Values estimated by a neural network for possibly hypothetical materials (not first-principles results):

According to ML-r²SCAN, Ba3Nb2Te5S2 in I4/mmm has a shear sound velocity of 2.04 km s⁻¹.